Estimated by a model fitted to DFT

monoclinic HfO2, substitutional In on the Hf sublattice next to Na at a Hf site | ML-HSE06 (remark: shallow levels aren't counted) | position of the 0/-1 level above the VBM 0.8 eV
β-Si3N4, Be substituting for Si paired with Zn on the Si site | estimated HSE06 (remark: shallow levels aren't counted) | transition level above valence band (-2/-3) 2.19 eV
HfZrO4 (space group Pc), Ta_Hf-Fe_i pair, an ordered alloy | ML-predicted HSE06 | binding energy (positive if they attract) (Ta_Hf(+1) + Fe_i(+3) → Ta_Hf–Fe_i(+4)) -0.35 eV
bcc W, Lu_W bound to a nearest-neighbour W vacancy | ML-predicted r2SCAN | long-range migration barrier 2.06 eV
periclase (MgO), complex of a H atom at an interstitial site and an extra, interstitial Mn atom | surrogate HSE06 (remark: shallow levels aren't counted) | thermodynamic +2/+1 level above the valence band 3.8 eV
diamond cubic Si (space group Fd-3m), nearest-neighbor pair of a N atom at an interstitial site and Pt on the Si site | estimated HSE06 | binding energy of the +1 complex 1.31 eV
In0.5Ga0.5As, with In and Ga in alternate (001) planes (the real alloy is mostly random), Mg substituting for Ga as a nearest neighbour of the Na_In substitutional defect | ML-predicted HSE06 | binding energy of the complex formed via Mg_Ga(-1) + Na_In(-1) → Mg_Ga–Na_In(-2) -0.18 eV
rutile SnO2, B on Sn's site next to Ga on O's site | ML-predicted HSE06 | binding energy of the pair in charge state 0 2.61 eV